formula, symmetry, functional, D_calc [g/cm3]
CoCr₃Sc₂, R-3m, ML-r2SCAN, 5.54
Ta4Tc3N3, R-3m, ML-r2SCAN, 14.1
ordered NaBa₁.₅Sr₁.₅CdB₃N₆, P-1, ML-HSE06, 4.35
NbSiN₃, C2/m, ML-r2SCAN, 4.66
La2ZrVSi5, P2/m, ML-r2SCAN, 5.19
YPbS₂I, I4mm, ML-HSE06+D3, 5.85
Pd₂Mg₉Nb, I4₁/amd, ML-r2SCAN, 3.77
Mn₂₆Mg₆Lu₆La₃Ge₁₀, I-4m2, ML-r²SCAN+rVV10, 6.99
ordered Zn₀.₁₂₅Cd₀.₈₇₅Se, F-43m, ML-r²SCAN+rVV10, 5.61
Ga₇Ti₆Mg₆NO, Pm, ML-r2SCAN, 4.76
CdAg2SnRh4S10, C2/c, ML-HSE06, 5.63
Tl₂Zr₃C₂, P-3m1, ML-r2SCAN, 9.2